Estimates for ideal, clean interfaces

| compound | functional | remark | work of separation [J/m²] |
|---|---|---|---|
| HfIr3(111)/LaOCl(001) | ML-predicted r²SCAN+rVV10 | this method failed a lab check: work of separation | 0.8 |
| Pd(100)/Ru2Si(100) | ML-predicted r²SCAN+rVV10 | - | 4.2 |